Estimated by a model fitted to DFT

Within ML-estimated HSE06, a F interstitial paired with interstitial Li in zinc-blende GaAs is found to have a binding energy evaluated at the conduction band's bottom of 0.55 eV.
A single F atom replacing O in the first coordination shell of the C_i defect in monoclinic HfO2 was studied in ML-predicted HSE06, where its association energy for F_O(+1) + C_i(+2) → F_O–C_i(+3) equals -0.25 eV.
Within surrogate HSE06, an extra Be atom between lattice sites and an interstitial Cl atom side by side in wurtzite GaN is found to have a fixed-charge binding energy (q = +2) of 0.57 eV.
Interstitial K beside Se replacing a Si atom in zinc-blende SiGe (space group F-43m) (an ordered alloy) was studied in ML-estimated HSE06, where its binding energy for Se_Si(+1) + K_i(+1) → Se_Si–K_i(+2) equals -0.14 eV.
A La atom occupying a Hf site next to an extra, interstitial Hf atom in HfZrO4 (space group Pc) (an ordered alloy) was studied in surrogate HSE06, where its binding energy (positive if they attract) (La_Hf(-1) + Hf_i(-1) → La_Hf–Hf_i(-2)) equals 0.37 eV.
Within surrogate HSE06, a complex of the O_N substitutional defect and Ga occupying one N site at nearest-neighbour separation in orthorhombic Si2N2O is found to have an energy lowering upon pairing, Ga_N(-1) + O_N(-1) → Ga_N–O_N(-2) of 0.66 eV.
Within ML-predicted HSE06, the nearest-neighbour configuration of interstitial Cr and Ba on the Si sublattice in α-quartz SiO2 is found to have a complex binding energy for total charge -2 of 0.93 eV.
Substitutional tin on the gallium sublattice beside potassium in place of one gallium atom in beta-Ga2O3 (space group C2/m) was studied in ML-estimated HSE06, where its binding energy (positive if they attract) (K_Ga(0) + Sn_Ga(+1) → K_Ga–Sn_Ga(+1)) equals 0.21 eV.
The nearest-neighbour configuration of Fe occupying one In site and Y substituting for Ga in InGaZnO4 (space group P2/m) (an ordered alloy) was studied in ML-estimated HSE06, where its binding energy (Fermi level at mid-gap) equals 0.14 eV.
Within ML-HSE06, the first-neighbour pair formed by Ca on the Sn sublattice and Se at a site normally held by O in rutile SnO2 is found to have a binding energy for E_F pinned at the valence band's top of 3.92 eV.
Within estimated DFT-HSE06, a substitutional gallium atom neighboring the vanadium interstitial in germanium-I is found to have an Eb (isolated defects minus complex) for (Ga(Ge)-vanadium(i)) (q = 0) formed from Ga(Ge) (q = -1) + vanadium(i) (q = +1) of 0.52 eV.
Within ML-HSE06, the nearest-neighbour pair of Au at a site normally held by C and an extra Co atom between lattice sites in C (space group Fd-3m) is found to have a binding energy (positive if they attract) (between neutral defects) of 5 eV.
Within surrogate HSE06, a Si atom occupying a C site paired with a Sn atom occupying a C site in 4H-SiC is found to have an energy lowering upon pairing, Si_C(0) + Sn_C(0) → Si_C–Sn_C(0) of -0.16 eV.
Within estimated HSE06, Al on Si's site next to Zn on Si's site in β-Si3N4 (space group P63/m) is found to have a binding energy of the -1 complex of 0.36 eV.
A complex of Sc on the Al sublattice and substitutional K on the Al site at nearest-neighbour separation in wurtzite AlN was studied in surrogate HSE06, where its charge-conserving binding energy for K_Al(0) + Sc_Al(0) → K_Al–Sc_Al(0) equals 0.23 eV.
An oxygen interstitial paired with a vanadium interstitial in diamond cubic Si (space group #227) was studied in ML-HSE, where its pair binding energy (neutral pair from neutral constituents, isolated defects minus complex) equals 0.66 eV.
Within ML-predicted HSE06, the complex formed by substitutional F on the O site and a vanadium interstitial defect in theta-alumina (space group C2/m) is found to have a binding energy (positive if they attract) (Fermi level at the conduction band's bottom) of 1.28 eV.
The first-neighbour pair formed by one Ca atom in place of a host Mg atom and the Zn-on-Mg substitution in rock-salt MgO was studied in ML-predicted HSE06, where its binding energy of the pair in charge state +2 equals 0.07 eV.
A complex of one H atom in an interstitial position and the F_i defect at nearest-neighbour separation in cuprite Cu2O was studied in surrogate HSE06, where its defect-pair binding energy for F_i(-1) + H_i(0) → F_i–H_i(-1) equals 0.39 eV.
Within ML-estimated HSE06, a nearest-neighbor pair of a Cr_i interstitial and In on the Zn site in wurtzite ZnO is found to have a binding energy of the complex formed via In_Zn(+1) + Cr_i(+1) → In_Zn–Cr_i(+2) of -0.52 eV.
The nearest-neighbour pair of a vacancy left by a missing S atom and one As atom in place of a host Mo atom in 2H-MoS2 was studied in ML-predicted HSE06, where its binding energy (positive if they attract) (Fermi level at the conduction band's bottom) equals 0.13 eV.
Within ML-estimated HSE06, the S_O-V_Hf pair in HfSiO4 (space group I41/amd) is found to have a complex binding energy, S_O(+2) + v_Hf(0) → S_O–v_Hf(+2) of 7.19 eV.
Ti on La's site next to interstitial Cu in hexagonal La2O3 was studied in ML-estimated HSE06, where its binding energy of the neutral pair equals 1.2 eV.
One Al atom in place of a host In atom next to one Te atom in place of a host P atom in zinc-blende InP was studied in surrogate HSE06, where its binding energy (positive if they attract) (between neutral defects) equals 0.03 eV.
Within surrogate HSE06, F on O's site next to Se on O's site in bixbyite Y2O3 is found to have an equilibrium binding energy at mid-gap of 0.25 eV.
Within ML-predicted HSE06, Ga on Zr's site next to interstitial Mn in monoclinic ZrO2 is found to have a pair binding energy at total charge -2 of 0.45 eV.
F substituting for O next to a Cl_i interstitial in wurtzite BeO was studied in ML-estimated HSE06, where its equilibrium binding energy at mid-gap equals 1.1 eV.
The As_In-Hf_In complex in bixbyite In2O3 was studied in ML-HSE06, where its equilibrium binding energy at mid-gap equals -0.46 eV.
Within ML-predicted HSE06, an O atom occupying a N site beside Ca substituting for B in h-BN is found to have a charge-neutral pair binding energy of 6.37 eV.
Within estimated HSE06, the K-on-Zn substitution as a nearest neighbour of a single Lu atom replacing Zn in zinc-blende ZnS (space group F-43m) is found to have a neutral complex dissociation energy of 3.7 eV.
Vanadium in an interstitial position complexed with Cl in an interstitial position in anatase titanium dioxide (space group No. 141) was studied in ML-predicted HSE06, where its pairing energy (Fermi level at the host's own trapped hole's level, positive if bound) equals 0.01 eV.
The Fe_Al-Ge_Al pair in rhombohedral LaAlO3 was studied in surrogate HSE06, where its binding energy of the +1 complex equals 0.04 eV.